| Formula | Space group | System | Theory | Remark | Result |
|---|---|---|---|---|---|
| InGaP2 | R3m | C_{P} | ML-r2SCAN with HSE06 band edges | further charges may be stable | transition level above valence band (0/-1) 0.03 eV |
| ScSnTaN4 | P41 | - | ML-r²SCAN | - | shear modulus 118 GPa |
| MgZnO (18.75% Mg)/aluminum nitride, (0001) orientation, at the in-plane lattice constant of GaN | - | - | ML-HSE06 + SOC | this method failed a lab check | electron barrier from the first layer into the second 1.48 eV |
| LiAlGe(001) slab | P4/nmm | - | ML-RPBE | - | adsorption energy of H by RPBE 0.66 eV |
| C2/c SrAl4O7(100) on P63/mmc SrCuAs(0001) | - | - | ML-r2SCAN+rVV10 with HSE06 band edges | - | valence offset (film less substrate) -5.04 eV |
| Eu2SbI(01-15) slab | R-3m | - | ML-r2SCAN+rVV10 | - | surface energy 0.55 J/m² |
| HfZrGeO6 | C2 | - | ML-r²SCAN | - | energy of formation -3.05 eV per atom |
| Pt6Ga8Al | R-3 | - | ML-r²SCAN | - | energy of formation -0.70 eV per atom |
| cadmium diarsenide | Pna21 | Se_{As} | ML-r2SCAN with HSE06 band edges | further charges may be stable | transition level above valence band (+1/0) 1.10 eV |
| SrIrGaAl | C2/m | - | ML-r²SCAN | - | plasma frequency 4.14 eV |
| glassy (SnO2)0.58(TeO2)0.42 | - | - | ML-r2SCAN+rVV10 | a learned potential made the glass | Young's modulus 79 GPa |
| SrSb2O4(100) slab | P42/mbc | - | ML-r²SCAN | - | ionization potential 5.89 eV |